Sc4GaInN (Cmcm) | ML-r²SCAN | Drude plasma frequency: 1.50 eV
Mg9Sc3Cu7Au3 (C2) | ML-r²SCAN | Drude plasma frequency: 3.89 eV
Zn19Fe2Ag2Au2 (I-43m) | ML-r²SCAN | Drude plasma frequency: 3.64 eV
La2Rh4Sn3 (Cmce) | ML-r²SCAN | Drude plasma frequency: 2.56 eV
ScSnS2 (R-3m) | ML-r²SCAN | Drude plasma frequency: 4.62 eV
Sc4Nb5C4N5 (P-3m1) | ML-r²SCAN | Drude plasma frequency: 3.95 eV
HfCoRuSn (F-43m) | ML-r²SCAN | Drude plasma frequency: 3.14 eV
VNb4In (Cmmm) | ML-r2SCAN, from the Fermi surface | average plasma frequency: 3.43 eV
V12FeSi3 (Pmmm) | ML-r²SCAN | Drude plasma frequency: 2.33 eV
BaRu2As2C (P4/mmm) | ML-r²SCAN | Drude plasma frequency: 3.62 eV
Sc6RuRh5 (Immm) | ML-r²SCAN | Drude plasma frequency: 4.48 eV
Ni2TeSe (P1) | ML-r2SCAN+rVV10 | Drude plasma frequency: 2.61 eV
ZrCrMo4 (I4mm) | ML-r²SCAN | Drude plasma frequency: 5.25 eV
RhCu3Si3 (P63/m) | ML-r²SCAN | Drude plasma frequency: 4.10 eV
Ni2CuGe4 (Imm2) | ML-r²SCAN | Drude plasma frequency: 5.45 eV
Y2Ag2Sc15 (R-3m) | ML-r²SCAN | Drude plasma frequency: 1.46 eV